Output of a DFT surrogate for real and hypothetical materials:

ScPdRhMg (F-43m) | ML-r2SCAN | Drude plasma frequency: 4.62 eV